Estimates from a network trained on simulations for possibly hypothetical materials.

formula; space group; system; theory; remark; result
ScCu/ZnS(001) interface; -; -; ML-r2SCAN; -; interfacial energy per unit area (γ_int) -1.51 J m-2
Na4SiSe4; Pnma; -; ML-r²SCAN and r²SCAN+rVV10; -; optical permittivity ε_opt 4.01
Sr3PtS4; P-1; -; ML-DD-RSH-CAM with spin-orbit coupling; -; predicted bandgap energy 2.53 eV
La6CrMoO14; I41/a; evaluated at temperature T = 300 K; ML-r2SCAN; -; isotope-pure lattice thermal conductivity (LTC) 2.57 W/(m K)
Im-3m Ra(100) on P213 RuSi(100); -; -; ML-r²SCAN+rVV10 with HSE06 band edges; this method failed a lab check; electron barrier height 0.44 eV
CdS/ZnS1−xTex (x = 0.625), strained to InP (110); -; -; ML-HSE06 + SOC; this method failed a lab check; VBO (CdS − ZnS0.375Te0.625) -1.15 eV
Cs2Fe2PtTe6; P21/c; -; ML-r2SCAN; -; formation energy from the elements -0.52 eV per atom
Fe(110) on LaInO3(100) (orthorhombic perovskite structure); -; -; ML-r²SCAN+rVV10; this method failed a lab check; ideal work of separation 2.26 J m-2